A fitted model's guesses for real and hypothetical materials.

amorphous Zr50Hf39Al11 oxide; ML-r2SCAN+rVV10 (remark: a learned potential made the glass); Young's modulus: 144 GPa
amorphous W52Al20Nb16Zn12 oxide; ML-r2SCAN+rVV10 (remark: a learned potential made the glass); Young's modulus: 46.4 GPa
amorphous sodium-nitrogen-hydrogen (60 at.% Na, 25 at.% N and 15 at.% H, 2.236 g/cc); ML-r2SCAN+rVV10 (remark: a learned potential made the glass); Young's modulus: 42.1 GPa
a-Sn$_{17.1}$Si$_{6.5}$Ge$_{5.8}$Al$_{4.8}$O$_{65.9}$; ML-r2SCAN+rVV10 (remark: a learned potential made the glass); Young's modulus: 100 GPa
amorphous Si0.58P0.2Ca0.12Zn0.1Ox; ML-r2SCAN+rVV10 (remark: a learned potential made the glass); Young's modulus: 58 GPa
a-Zr$_{12.9}$Hf$_{11.1}$Al$_{8.6}$Mg$_{3.2}$O$_{64.2}$; ML-r2SCAN+rVV10 (remark: a learned potential made the glass); Young's modulus: 143 GPa
amorphous silicon-carbon-oxygen (8 at.% Si, 86 at.% C and 6 at.% O, 2.307 g/cc); ML-r2SCAN+rVV10 (remark: a learned potential made the glass); Young's modulus: 235 GPa
amorphous C43Al44Zr13 at 2.708 g/cm³; ML-r2SCAN+rVV10 (remark: a learned potential made the glass); Young's modulus: 222 GPa
amorphous Nb56Ti40Sr4 oxide; ML-r2SCAN+rVV10 (remark: a learned potential made the glass); Young's modulus: 85 GPa
a-Ti$_{24.1}$Hf$_{5.4}$Si$_3$La$_1$O$_{66.5}$; ML-r2SCAN+rVV10 (remark: a learned potential made the glass); Young's modulus: 120 GPa
amorphous Si49B26Mn25 oxynitride with 47% N; ML-r2SCAN+rVV10 (remark: a learned potential made the glass); Young's modulus: 120 GPa
amorphous Fe83B17 oxide; ML-r2SCAN+rVV10 (remark: a learned potential made the glass); Young's modulus: 90 GPa
amorphous Sb28P25Si9Se38; ML-r2SCAN+rVV10 (remark: a learned potential made the glass); Young's modulus: 22.2 GPa
a-La$_{20.3}$Hf$_{13.1}$Sr$_5$O$_{61.6}$; ML-r2SCAN+rVV10 (remark: a learned potential made the glass); Young's modulus: 89 GPa
a-B$_{0.416}$C$_{0.584}$:H (23 at.% H, 2.004 g/cc); ML-r2SCAN+rVV10 (remark: a learned potential made the glass); Young's modulus: 187 GPa
amorphous S77P19B4 oxynitride with 35% N; ML-r2SCAN+rVV10 (remark: a learned potential made the glass); Young's modulus: 56 GPa
amorphous Mg50Si50 oxynitride with 50% N; ML-r2SCAN+rVV10 (remark: a learned potential made the glass); Young's modulus: 153 GPa
a-Y$_{20.2}$Si$_{19.4}$O$_{43.5}$N$_{16.9}$; ML-r2SCAN+rVV10 (remark: a learned potential made the glass); Young's modulus: 115 GPa
a-IGTO (Sn:In:Ga = 64:24:12); ML-r2SCAN+rVV10 (remark: a learned potential made the glass); Young's modulus: 124 GPa
amorphous Sn64Zn16Al11Ga9 oxide; ML-r2SCAN+rVV10 (remark: a learned potential made the glass); Young's modulus: 128 GPa
a-Al$_{20.3}$Hf$_{13.1}$Ba$_5$O$_{61.6}$; ML-r2SCAN+rVV10 (remark: a learned potential made the glass); Young's modulus: 116 GPa
a-Al$_{28.3}$Si$_{8.2}$Mg$_{2.3}$O$_{61.2}$; ML-r2SCAN+rVV10 (remark: a learned potential made the glass); Young's modulus: 132 GPa
amorphous Si60As16Se24; ML-r2SCAN+rVV10 (remark: a learned potential made the glass); Young's modulus: 54 GPa
a-Zr$_{19.2}$Bi$_{17}$O$_{63.8}$; ML-r2SCAN+rVV10 (remark: a learned potential made the glass); Young's modulus: 80 GPa
a-Hf$_{18.8}$Zr$_{12.3}$Al$_{7.3}$O$_{38.8}$N$_{22.8}$; ML-r2SCAN+rVV10 (remark: a learned potential made the glass); Young's modulus: 158 GPa
a-Si$_{25}$Al$_{8.8}$Ca$_{1.4}$O$_{64.7}$; ML-r2SCAN+rVV10 (remark: a learned potential made the glass); Young's modulus: 74 GPa
amorphous iron-oxygen-hydrogen (61 at.% Fe, 9 at.% O and 30 at.% H, 2.741 g/cc); ML-r2SCAN+rVV10 (remark: a learned potential made the glass); Young's modulus: 244 GPa
amorphous indium-arsenic-antimony-tellurium (8 at.% In, 32 at.% As, 9 at.% Sb and 51 at.% Te); ML-r2SCAN+rVV10 (remark: a learned potential made the glass); Young's modulus: 21.8 GPa
a-Zn$_{27.6}$Ge$_{8.3}$In$_{3.9}$Al$_{3.9}$O$_{56.1}$; ML-r2SCAN+rVV10 (remark: a learned potential made the glass); Young's modulus: 92 GPa
amorphous Si14Te81Se5; ML-r2SCAN+rVV10 (remark: a learned potential made the glass); Young's modulus: 17.6 GPa
a-Si$_{14.1}$Al$_{13.8}$Bi$_{9.3}$O$_{62.8}$; ML-r2SCAN+rVV10 (remark: a learned potential made the glass); Young's modulus: 74 GPa
amorphous Al44Mg32Hf24 oxide; ML-r2SCAN+rVV10 (remark: a learned potential made the glass); Young's modulus: 141 GPa